Approximate values: calculated results with some random noise added.

Property: E(3+/2+) - E_VBM; system: Ga on Mg's site next to a vacancy of O in MgO (Fm-3m); approximate PBE0 value: about 2.8 eV.
At the approximate r2SCAN level, the pair binding energy ((B_Ga–Cd_Ga)[+] formed from B_Ga[+] + Cd_Ga[0], energy released on pairing) for the B_Ga-Cd_Ga complex in hexagonal gallium nitride is about 0.73 eV.
For Fm-3m ThN(100) on R-3m B(10-11) (remark: this method failed a lab check: a barrier's change between two metals on one substrate), we find the approximate r2SCAN+rVV10 with HSE06 band edges n-type SBH to be 2.1 eV.
The short answer is that the approximate r2SCAN energy of segregation to the interface from within Si0.5Ge0.5 for an interfacial Sb_Ge or Sb_Si defect in the Si0.5Ge0.5/Si(111) heterostructure (sheet concentration of 0.65×10¹⁴ atoms/cm²) (remark: the alloy is an ordered stand-in) is about -0.1 eV.
Within the approximate r2SCAN approximation, the pair binding energy ((Ge_Zr–Mg_Zr)[2-] formed from Ge_Zr[0] + Mg_Zr[2-], energy released on pairing) for the Ge_Zr-Mg_Zr complex in monoclinic zirconia (P2_1/c) takes the value 0.8 eV.
The approximate r2SCAN data give the 3D migration barrier for Be diffusing interstitially in cuprite cuprous oxide (q = +2) (remark: In r2SCAN a form with the displaced host atom further from the guest, or the host further rearranged, lies up to 0.1 eV below the lowest compact form; The lowest form's or the saddle's largest moves, in the smaller cell and then in HSE06, add up to over 0.8 Å, so HSE06's value is less sure) as 0.44 eV.
[approximate r2SCAN] The energy of segregation from the germanium interior to the interface for Cl as an interstitial at the interface of GaAs on Ge(110) (1.46×10¹⁴ per cm²) is about -0.32 eV.
Approximate r2SCAN+rVV10 with HSE06 band edges puts the valence-band offset (InSe minus In2Se3-oct) for In2Se3-oct on InSe (remark: this method failed a lab check: barrier for holes) at about 0.11 eV.
Going by approximate r2SCAN, the highest TS energy among impurity hops for migration of the Ag_Co–v_Co pair in fluorite-type cobalt disilicide should be 2.0 eV.
For reference, the approximate PBE0 pair binding energy ((As_Ge–Sb_Ge)[2+] formed from As_Ge[+] + Sb_Ge[+], energy released on pairing) for As on Ge's site next to Sb on Ge's site in rutile GeO2 (P42/mnm) is about -0.81 eV.
In approximate r2SCAN, the upper bound to the energy barrier for migration in three dimensions associated with N migration by the interstitial mechanism in WSe2 (P63/mmc, bulk 2H, charge -1) is about 4.21 eV.
For migration of the Na_Mg–v_Mg pair in rock-salt magnesium oxide (q = -3) (remark: The guest and the vacancy have formal charges of one sign, so they may repel, and be kept together only by the definition), we find the approximate HSE06 3D migration barrier to be 1.8 eV.
